Estimates from a network trained on simulations for materials that may not exist:

formula & functional & remark & electron barrier [eV] \\
\hline
monolayer MoS2 on ZrSiSe & ML-r2SCAN+rVV10 with HSE06 band edges & this method failed a lab check & 0.81 \\
ZrSiSe/1L-GaTe junction & ML-r2SCAN+rVV10 with HSE06 band edges & this method failed a lab check & 1.33 \\
Zr(0001)/1L-GaTe junction & ML-r2SCAN+rVV10 with HSE06 band edges & this method failed a lab check & 0.78 \\
Fe(110)/1L-phosphorene junction & ML-r2SCAN+rVV10 with HSE06 band edges & this method failed a lab check & 0.60 \\